Neural-network predictions for known or invented materials.

## CdAlSbS [R3m]
ML-r2SCAN+rVV10, averaged at 300 K results
⟨m_h*⟩: 0.39 m0

## BaIn2Se4 [P4/nbm], at 300 K
ML-r2SCAN+rVV10 results
isotopically pure lattice thermal conductivity: 2.15 W/m·K

## Ca3Tl8CdBr16 [Fdd2]
ML-r2SCAN+rVV10 results
incompressibility: 21.0 GPa

## NbC(100)/single-layer Bi2Se3
ML-r2SCAN+rVV10 results
unrelaxed work of separation W_sep: 0.66 J/m^2